Surrogate-model predictions

SrHg(110) on top of TlCl(100)
functional: ML-r2SCAN+rVV10
remark: this method failed a lab check: work of separation
work of separation (WoS): 0.89 J/m2

Ni₂Ge(100) on top of Th₃N₄(01-15)
functional: ML-r2SCAN+rVV10
remark: this method failed a lab check: work of separation
work of separation (WoS): 1.78 J/m2

Cmcm KCuO2(110) on Cmc21 Ag2GeS3(100)
functional: ML-r2SCAN+rVV10
work of separation (WoS): 0.35 J/m2

Sr(001)/orthorhombic perovskite-structured SrSnO₃(001)
functional: ML-r2SCAN+rVV10
remark: this method failed a lab check: a work of adhesion's change between two substrates
interfacial cleavage energy: 2.4 J/m2

Hf(0001)/FeB-structured TiSi(210)
functional: ML-r2SCAN+rVV10
remark: this method has passed no lab check, and failed one on pairs that react
interfacial cleavage energy: 3.5 J/m2

NiMnSb(111) on top of Pt₂Si(112)
functional: ML-r2SCAN+rVV10
work of separation (WoS): 3.31 J/m2

P-3m1 Sm2O2S(01-11) on P42/mmc PtS(112)
functional: ML-r2SCAN+rVV10
work of separation (WoS): 1.04 J/m2

Ce(001) on V-ended VB2(0001) (aluminium diboride structure)
functional: ML-r2SCAN+rVV10
remark: this method has passed no lab check, and failed one on pairs that react
interfacial cleavage energy: 3.18 J/m2

V₂C(111) on top of PdHg(110)
functional: ML-r2SCAN+rVV10
work of separation (WoS): 2.92 J/m2

Mg(0001)/SiO₂(100) (rutile type)
functional: ML-r2SCAN+rVV10
remark: this method failed a lab check: a work of adhesion's change between two substrates
interfacial cleavage energy: 0.47 J/m2

Fm-3m KBr(110) on Pnma MoO3(100)
functional: ML-r2SCAN+rVV10
work of separation (WoS): 0.2 J/m2

InGaAs₂(100) [zincblende (110)] on top of CsAuCl₃(112)
functional: ML-r2SCAN+rVV10
work of separation (WoS): 0.8 J/m2

Cs₂HgO₂(110) on top of CsCl(100)
functional: ML-r2SCAN+rVV10
work of separation (WoS): 0.24 J/m2

W₂C(010) on top of Zr₉S₂(101)
functional: ML-r2SCAN+rVV10
work of separation (WoS): 4.83 J/m2

P63/mmc ScTe(10-13) on I4/mmm Pt2Si(101)
functional: ML-r2SCAN+rVV10
work of separation (WoS): 2.69 J/m2

Ir(110) on top of CaCN₂(11-20)
functional: ML-r2SCAN+rVV10
remark: this method failed a lab check: work of separation
work of separation (WoS): 1.36 J/m2